Estimated by a model fitted to DFT

{"compound": "Fm-3m CaTe(100) on P42/mnm RuIn3(001)", "method": "estimated r2SCAN+rVV10", "work of separation [J/m²]": 0.53}
{"compound": "Pm-3m K3AuO(100) on I4/mmm Ba2ZrS4(001)", "method": "estimated r2SCAN+rVV10", "work of separation [J/m²]": 0.46}
{"compound": "P-3m1 Ta2C(01-11) on Im-3m Na(100)", "method": "estimated r2SCAN+rVV10", "work of separation [J/m²]": 1.1}
{"compound": "film of Ag(001) on RuSi(110)", "method": "estimated r2SCAN+rVV10", "remark": "this method has passed no lab check, and failed one on pairs that react", "work of separation [J/m²]": 2.33}
{"compound": "Fm-3m CrN(100)/Fd-3m Co3O4(100)", "method": "estimated r2SCAN+rVV10", "work of separation [J/m²]": 2.27}
{"compound": "I4/m Ti5Te4(110)/Pm-3m TiIr3(100)", "method": "estimated r2SCAN+rVV10", "work of separation [J/m²]": 2.68}
{"compound": "P4/mmm TiAl(101)/Pm-3m TmAu(111)", "method": "estimated r2SCAN+rVV10", "work of separation [J/m²]": 2.69}
{"compound": "P4/nmm CuMnAs(001)/C2/m Ni3Sn4(100)", "method": "estimated r2SCAN+rVV10", "work of separation [J/m²]": 2.86}
{"compound": "P21/m ZrTe3(001)/I4/mmm HfH2(112)", "method": "estimated r2SCAN+rVV10", "work of separation [J/m²]": 1.36}
{"compound": "Cmc21 Bi2GeO5(100)/Cmc21 Bi2SiO5(110)", "method": "estimated r2SCAN+rVV10", "work of separation [J/m²]": 0.88}
{"compound": "Pnnm PtGe2(110) on P-3m1 Li2CeP2(10-11)", "method": "estimated r2SCAN+rVV10", "remark": "this method failed a lab check: work of separation", "work of separation [J/m²]": 1.01}
{"compound": "P-3m1 ZrTe2(0001)/I-4 InPS4(100)", "method": "estimated r2SCAN+rVV10", "remark": "this method failed a lab check: work of separation", "work of separation [J/m²]": 0.17}